A fitted model's guesses for real and hypothetical materials (not simulated directly):

## Al (001)/scheelite-type CaWO4 (001) interface
ML-r2SCAN+rVV10 with HSE06 band edges results
electron barrier: 0.77 eV

## amorphous C28H39B21N12 at 3.118 g/cm³
ML-r2SCAN+rVV10 results
remark: a learned potential made the glass
formation energy: 0.13 eV/atom

## Se5Si2Sr2 (P2_1/c, No. 14)
ML-r2SCAN+rVV10 results
bulk modulus: 36.3 GPa

## BaIrLa3 (111) surface (C2/m, No. 12)
an ML model of the study of adsorption in HSE06+D4 (starting from r2SCAN's structures) results
adsorption energy of H by HSE06+D4: -0.93 eV

## InLiSi2Te6 (Cc, No. 9)
ML-HSEsol results
static permittivity: 10.0

## F6FeMgTl (C2/c, No. 15)
ML-r2SCAN+U results
predicted band gap: 2.76 eV

## BPd6Sc2 (01-12) surface (R-3m, No. 166)
ML-r²SCAN results
surface energy: 1.51 J/m²

## LiO12Ti7 (Pca2_1, No. 29)
ML-r²SCAN results
bulk modulus: 178 GPa

## a-Si-Sr-Al-Ti-O (cation ratio Si:Sr:Al:Ti = 34:29:27:10)
ML-r²SCAN results
remark: a learned potential made the glass
formation energy: -3.17 eV/atom

## fluorite-type NiSi2 (110)/tetragonal AlInP2 (112) [zincblende (110)] stack
ML-r2SCAN+rVV10 with HSE06 band edges results
remark: this method failed a lab check
electron barrier: 0.84 eV

## CuLiNiSn (F-43m, No. 216)
ML-r2SCAN+rVV10 results
energy of formation: -0.21 eV per atom

## HfB2 (P6/mmm), (20-21) surface
ML-r²SCAN results
work function: 4.08 eV

## CeHgScTe4 (Imma, No. 74)
ML-r2SCAN+rVV10 results
energy of formation: -1.13 eV per atom

## Sc4Se3Si (001) surface (I4/mmm, No. 139)
ML-r²SCAN results
work function: 3.23 eV

## amorphous Ge11Si12Se77
ML-r2SCAN+D3 results
remark: a learned potential made the glass
formation energy: -0.18 eV/atom

## Mg2TaO4 (Immm)
ML-r²SCAN results
predicted band gap: 0.29 eV